Estimated by a model fitted to DFT

rock-salt TaC, C-site Cr with an adjacent C vacancy by ML-estimated r2SCAN => long-range migration barrier 4.21 eV